Surrogate-model predictions for known or invented materials.

[ML-r2SCAN+rVV10] W3SeO8 (P-1), O and Se on each other's sites, charge: 0: energy to exchange two nearby atoms = 3.6 eV
[ML-r2SCAN+rVV10] Na4Np3ZrS8 (R-3m), Na and S on each other's sites, charge: 0: energy to exchange two nearby atoms = 4.0 eV
[ML-r2SCAN meta-GGA] orthorhombic cobalt hafnium oxide Co2HfO4 (Imma), (Co_Hf + Hf_Co) defect complex, charge: 0: energy to exchange two nearby atoms = 1.0 eV
[ML-r2SCAN+rVV10] orthorhombic TiSb2S7 (Fddd), (Sb_S + S_Sb) defect complex, charge: 0: energy to exchange two nearby atoms = 2.0 eV
[ML-r2SCAN meta-GGA] VTi4S8 (C2/m), V and Ti on each other's sites, charge: 0: energy to exchange two nearby atoms = 0.2 eV
[ML-r2SCAN meta-GGA] V5GaSi2 (I4/mcm), Ga and V on each other's sites, charge: 0: energy to exchange two nearby atoms = 2.3 eV
[ML-r2SCAN meta-GGA] monoclinic scandium pyrogermanate (Sc2Ge2O7) (C2/m), (Sc_Ge + Ge_Sc) defect complex, charge: 0: energy to exchange two nearby atoms = 2.2 eV
[ML-r2SCAN meta-GGA] tetragonal promethium magnesium germanide PmMgGe (I4/mmm), (Mg_Ge + Ge_Mg) defect complex, charge: 0: energy to exchange two nearby atoms = 2.2 eV
[ML-r2SCAN meta-GGA] monoclinic Ba-Rh-In compound Ba8Rh2In3 (C2/m), (In_Rh + Rh_In) defect complex, charge: 0: energy to exchange two nearby atoms = 0.7 eV
[ML-r2SCAN meta-GGA] tetragonal zinc germanate (Zn2GeO4) (I-42d), (Ge_Zn + Zn_Ge) defect complex, charge: 0: energy to exchange two nearby atoms = 2.2 eV
[ML-r2SCAN meta-GGA] trigonal strontium tantalum oxide Sr11Ta3O18 (P-3), (Sr_Ta + Ta_Sr) defect complex, charge: 0: energy to exchange two nearby atoms = 3.2 eV
[ML-r2SCAN meta-GGA] hexagonal calcium gallium oxide CaGa4O7 (P6_3/m), (Ca_Ga + Ga_Ca) defect complex, charge: 0: energy to exchange two nearby atoms = 3.0 eV
[ML-r2SCAN meta-GGA] triclinic C34H35N3O2 (P1), (C_N + N_C) defect complex, charge: 0: energy to exchange two nearby atoms = 0.8 eV
[ML-r2SCAN meta-GGA] Zr2MnZn6 (P-3m1), Zn and Mn on each other's sites, charge: 0: energy to exchange two nearby atoms = 0.2 eV
[ML-r2SCAN meta-GGA] orthorhombic Ni-Rh compound NiRh2 (Cmcm), (Rh_Ni + Ni_Rh) defect complex, charge: 0: energy to exchange two nearby atoms = 0.0 eV
[ML-r2SCAN meta-GGA] monoclinic C4H2N5NaO (P2_1/c), (H_N + N_H) defect complex, charge: 0: energy to exchange two nearby atoms = 0.9 eV
[ML-r2SCAN meta-GGA] Cu2GeS3 (Cc), Cu and Ge on each other's sites, charge: 0: energy to exchange two nearby atoms = 1.8 eV
[ML-r2SCAN meta-GGA] hexagonal hafnium tungsten carbide HfW4C5 (P6_3/mmc), (W_Hf + Hf_W) defect complex, charge: 0: energy to exchange two nearby atoms = 2.3 eV
[ML-r2SCAN meta-GGA] monoclinic iridium platinum phosphide Ir2Pt3P10 (P2_1/c), (P_Ir + Ir_P) defect complex, charge: 0: energy to exchange two nearby atoms = 4.1 eV
[ML-r2SCAN meta-GGA] triclinic Ba3MgP2O (P1), (P_Ba + Ba_P) defect complex, charge: 0: energy to exchange two nearby atoms = 5.4 eV
[ML-r2SCAN meta-GGA] cubic strontium nitride bromide (Sr2NBr) (Fd-3m), (Br_N + N_Br) defect complex, charge: 0: energy to exchange two nearby atoms = 2.5 eV
[ML-r2SCAN meta-GGA] cubic Sc-Pd-Zn compound ScPdZn4 (F-43m), (Sc_Pd + Pd_Sc) defect complex, charge: 0: energy to exchange two nearby atoms = 1.5 eV
[ML-r2SCAN meta-GGA] orthorhombic sodium thallium fluoride Na3TlF6 (Pna2_1), (F_Tl + Tl_F) defect complex, charge: 0: energy to exchange two nearby atoms = 4.9 eV
[ML-r2SCAN meta-GGA] orthorhombic Mg-Pd-Bi compound MgPdBi2 (Amm2), (Mg_Pd + Pd_Mg) defect complex, charge: 0: energy to exchange two nearby atoms = 0.9 eV
[ML-r2SCAN meta-GGA] orthorhombic lanthanum iridium carbide LaIrC2 (Amm2), (Ir_La + La_Ir) defect complex, charge: 0: energy to exchange two nearby atoms = 7.3 eV
[ML-r2SCAN meta-GGA] triclinic strontium zirconium oxide Sr3ZrO5 (P-1), (Zr_Sr + Sr_Zr) defect complex, charge: 0: energy to exchange two nearby atoms = 1.7 eV
[ML-r2SCAN meta-GGA] orthorhombic erbium nickel silicide ErNi2Si (Pnma), (Ni_Si + Si_Ni) defect complex, charge: 0: energy to exchange two nearby atoms = 1.8 eV
[ML-r2SCAN meta-GGA] GaTaO4 (P2/c), Ga and Ta on each other's sites, charge: 0: energy to exchange two nearby atoms = 1.1 eV
[ML-r2SCAN meta-GGA] orthorhombic lithium germanide Li2Ge (Pnma), (Li_Ge + Ge_Li) defect complex, charge: 0: energy to exchange two nearby atoms = 1.2 eV
[ML-r2SCAN meta-GGA] Th3Ni (Cmcm), Th and Ni on each other's sites, charge: 0: energy to exchange two nearby atoms = 2.3 eV
[ML-r2SCAN meta-GGA] orthorhombic HfBe10PN3O10 (Aem2), (P_Hf + Hf_P) defect complex, charge: 0: energy to exchange two nearby atoms = 4.5 eV
[ML-r2SCAN meta-GGA] rhombohedral barium lutetium rhodium oxide Ba3LuRhO6 (R-3c), (Ba_Lu + Lu_Ba) defect complex, charge: 0: energy to exchange two nearby atoms = 2.8 eV